Hf2Ti3Nb3N8 (hafnium titanium niobium nitride) (space group Im-3m), neutral N vacancy, nitrogen-rich environment | ML-r²SCAN | E_form: 0.56 eV
AgCdAlSe3 (space group C222), (112) surface | ML-r²SCAN | specific surface energy: 0.40 J/m2